At the ML-DFT (r2SCAN) level, YGePt2 [R-3m] shows a mean interband ε2 from 800 to 2500 nm of 30.
According to ML-DFT (r2SCAN), Co2ZrRhCu2Al3 [Amm2, orthorhombic] has a mean interband ε2 from 800 to 2500 nm of 41.
At the ML-DFT (r2SCAN) level, Cu4CGe [Cmcm, orthorhombic] shows a mean interband ε2 from 800 to 2500 nm of 36.
According to ML-DFT (r2SCAN), LaV4Ti5 [P4/mmm, tetragonal] has a mean interband ε2 from 800 to 2500 nm of 44.
According to ML-r2SCAN+rVV10, BaZnScSr2 [C2/m, monoclinic] has a mean interband ε2 from 800 to 2500 nm of 30.
At the ML-DFT (r2SCAN) level, CaAg2Au8 [C2/m, monoclinic] shows a mean interband ε2 from 800 to 2500 nm of 47.
At the ML-DFT (r2SCAN) level, TiZn5 [P4/mmm] shows a mean interband ε2 from 800 to 2500 nm of 31.
At the ML-DFT (r2SCAN) level, Pd6Rh5Ge [Cmmm, orthorhombic] shows a mean interband ε2 from 800 to 2500 nm of 77.